In place of calculations or measurements, all entries below give a machine-learned model's estimate of what the named method would yield. Some random noise has been added.

Turning to the Ag (001)/rutile-structured MgF2 (100) interface after the addition of manganese at a dose of 4.8e14 cm^-2 (remark: this method failed a lab check: a work of adhesion's change between two substrates), the estimated r2SCAN+rVV10 relaxed work of separation (cost per unit area of detaching the film, with the impurity on the more favourable face) amounts to 0.5 J m-2.
With estimated r2SCAN meta-GGA, the work of adhesion (energy per area to part the interface into relaxed surfaces, leaving the impurity where the energy is lower) for the CuPd (110)/spinel-structured ZnGa2O4 (001) interface with nitrogen at 8.7 atoms per nm² (remark: not checked against measurements) is about 0.62 J m-2.
The estimated r2SCAN meta-GGA data give the work of adhesion (energy per area to part the interface into relaxed surfaces, leaving the impurity where the energy is lower) for an overlayer of Rh (001) on rhombohedral trifluoride-structured AlF3 (10-10) with a sheet density of 4.2e14 carbon atoms per cm² at the buried interface (remark: not checked against measurements) as about 0.1 J m-2.
Result for CoAl (110) bonded to TiSi2 (001) (C54 type) with nitrogen at a coverage of 2/3 ML in between (remark: not checked against measurements), estimated r2SCAN meta-GGA level, relaxed work of separation: 1.8 J m-2.
Result for the interface between Cu (001) and rutile-structured MgF2 (110) containing chromium at 7.6 atoms per nm² (remark: this method failed a lab check: a work of adhesion's change between two substrates), estimated r2SCAN+rVV10 level, relaxed work of separation (impurity left on the energetically preferred surface): 0.9 J m-2.
The value we adopt for the estimated r2SCAN+rVV10 work of separation (relaxed separated slabs minus the joined interface, per unit area, with the impurity on its preferred side) of Cu (111) deposited over 1.1e15 atoms/cm² of carbon on rock salt-structured TiN (110) (remark: this method has passed no lab check, and failed one on pairs that react) is 2.4 J m-2.
In the case of the Sn (100)/W5Si3-structured Mo5Si3 (101) boundary decorated with hydrogen at a coverage of 0.58 ML (remark: not checked against measurements), the relaxed work of separation from estimated r2SCAN meta-GGA is 1.1 J m-2.
In the estimated r2SCAN+rVV10 description of CuAu (101) on SiC (11-20) (4H type) with fluorine at 0.94 monolayer coverage where the two meet (remark: this method failed its lab check), the relaxed separation energy per unit area is about 0.46 J m-2.
